Machine-learning estimates, not calculations

Q: What does ML-estimated HSE06 give for N at a site normally held by O paired with the Re-on-Hf substitution at nearest-neighbour distance in monoclinic HfO2?
A: The association energy for N_O(+5) + Re_Hf(+3) → N_O–Re_Hf(+8) is -2.66 eV.

Q: What does ML-HSE06 give for the In_Si substitutional defect adjacent to the Si monovacancy in 4H-SiC?
A: The binding energy, neutral complex from neutral partners is 0.83 eV.

Q: What does ML-predicted HSE06 give for the Fe_Ga-W_Ga complex in wurtzite GaN [P63mc] (remark: shallow levels aren't counted)?
A: The ε(+1/0) − E_V is 2.4 eV.